Estimates for ideal, clean interfaces

{"formula": "Fd-3m LaNi2(100) on P6/mmm LaGa2(0001)", "xc": "ML-predicted r2SCAN+rVV10", "work of separation [J/m²]": 2.74}
{"formula": "SrZrO3(100) [Pm-3m] grown on KYS2(0001) [R-3m]", "xc": "ML-predicted r2SCAN+rVV10", "work of separation [J/m²]": 0.57}
{"formula": "Fm-3m HoS(100) on Fm-3m K2S(111)", "xc": "ML-predicted r2SCAN+rVV10", "remark": "this method failed a lab check: work of separation", "work of separation [J/m²]": 0.34}
{"formula": "Pb(001)/RuB2(210)", "xc": "ML-predicted r2SCAN+rVV10", "remark": "this method has passed no lab check, and failed one on pairs that react", "work of separation [J/m²]": 1.51}
{"formula": "P4/mmm NbRu(101) on Pnma CaZrO3(010)", "xc": "ML-predicted r2SCAN+rVV10", "remark": "this method failed a lab check: work of separation", "work of separation [J/m²]": 2.23}
{"formula": "Ac2O3(01-11) [P-3m1] grown on ZnO(11-20) [P63mc]", "xc": "ML-predicted r2SCAN+rVV10", "work of separation [J/m²]": 1.69}
{"formula": "ZrRu(110) [Pm-3m] grown on Zr2Si(001) [I4/mcm]", "xc": "ML-predicted r2SCAN+rVV10", "work of separation [J/m²]": 3.64}
{"formula": "CuSe2(001) [Pnnm] grown on ZrN(100) [Fm-3m]", "xc": "ML-predicted r2SCAN+rVV10", "work of separation [J/m²]": 1.98}
{"formula": "ScB2(11-20) [P6/mmm] grown on In(001) [I4/mmm]", "xc": "ML-predicted r2SCAN+rVV10", "work of separation [J/m²]": 2.01}
{"formula": "ScS(100) [Fm-3m] grown on ScSb(100) [Fm-3m]", "xc": "ML-predicted r2SCAN+rVV10", "work of separation [J/m²]": 0.62}
{"formula": "V2GaC(10-10) [P63/mmc] grown on YPt3(110) [Pm-3m]", "xc": "ML-predicted r2SCAN+rVV10", "work of separation [J/m²]": 3.15}
{"formula": "Ni2B(101) [I4/mcm] grown on YSi2(101) [I41/amd]", "xc": "ML-predicted r2SCAN+rVV10", "work of separation [J/m²]": 3.84}